Surrogate-model predictions

* 2H-WSe2, S_Se substitutional defect and O substituting for Se side by side: surrogate HSE06 defect-pair binding energy for O_Se(0) + S_Se(0) → O_Se–S_Se(0) 0.03 eV
* β-Ga2O3, substitutional S on the O site and an extra Cr atom between lattice sites on neighbouring sites: surrogate HSE06 (remark: shallow levels aren't counted) +3/+2 level relative to the VBM 1.35 eV